# Approximate values from a learned model for known or invented materials

Calculations on interstitial B in Li6ZrSb2N2O9 (space group P21) with an ML model of the study of a defect (r²SCAN+rVV10, against HSE06's band edges) (remark: further charges may be stable) yield a defect formation energy (DFE) with EF at the center of the band gap, under defect-favoring growth conditions of 3.85 eV. With ML-r²SCAN with HSE06 band edges, we obtain for Co on Al's site in Al7BN8 (space group Cm) (in the growth that favours it most) (remark: further charges may be stable) a ΔHf (EF = E_VBM + Eg/2) of 2.04 eV. With ML-r²SCAN with HSE06 band edges, we obtain for a native N interstitial (N_i) in N2O7Ru (space group C2/m) (defect formation energy minimized over growth conditions) (remark: further charges may be stable) a ΔHf (EF = E_VBM + Eg/2) of 3.06 eV. With ML-r²SCAN with HSE06 band edges, we obtain for a substitutional Sm impurity at the S site (SmS) in CaHfS3 (space group Pnma) (defect formation energy minimized over growth conditions) (remark: further charges may be stable) a ΔHf (EF = E_VBM + Eg/2) of 2.18 eV. With ML-r²SCAN+rVV10 with HSE06 band edges, we obtain for Zr on the Tl site (ZrTl) in CuSe3TlZr (space group Cmcm) (defect formation energy minimized over growth conditions) (remark: further charges may be stable) a ΔHf (EF = E_VBM + Eg/2) of 1.47 eV. Calculations on a substitutional Y impurity at the Ca site (YCa) in Ca3OSn (space group Pm-3m) (defect formation energy minimized over growth conditions) with ML-r²SCAN+rVV10 with HSE06 band edges (remark: further charges may be stable) yield a ΔHf (EF = E_VBM + Eg/2) of 0.15 eV. With ML-r²SCAN with HSE06 band edges, we obtain for a vacancy on the La sublattice (VLa) in LaSe2 (space group Pnma) (defect formation energy minimized over growth conditions) (remark: further charges may be stable) a ΔHf (EF = E_VBM + Eg/2) of 1.27 eV. With ML-r²SCAN with HSE06 band edges, we obtain for a vacancy on the Y sublattice (VY) in Ho2O6Po3Y4 (space group P2_1) (defect formation energy minimized over growth conditions) (remark: further charges may be stable) a ΔHf (EF = E_VBM + Eg/2) of 0.68 eV. With an ML model of the study of a defect (r²SCAN, against HSE06's band edges), we obtain for a substitutional O impurity at the P site (OP) in ordered Ga0.75Al0.25P (space group P-43m) (remark: further charges may be stable) a defect formation energy (DFE) with EF at the center of the band gap, under defect-favoring growth conditions of 3.39 eV. Calculations on a substitutional Si impurity at the C site (SiC) in Al5C3N (space group P6_3mc) (defect formation energy minimized over growth conditions) with ML-r²SCAN with HSE06 band edges (remark: further charges may be stable) yield a ΔHf (EF = E_VBM + Eg/2) of 1.88 eV. Calculations on a native Mo interstitial (Mo_i) in HfMo2O8 (space group C2/c) (defect formation energy minimized over growth conditions) with ML-r²SCAN with HSE06 band edges (remark: further charges may be stable) yield a ΔHf (EF = E_VBM + Eg/2) of 0.63 eV. With ML-r²SCAN with HSE06 band edges, we obtain for N on H's site in C14H20N2O3 (space group C2) (in the growth that favours it most) (remark: further charges may be stable) a ΔHf (EF = E_VBM + Eg/2) of 0.98 eV.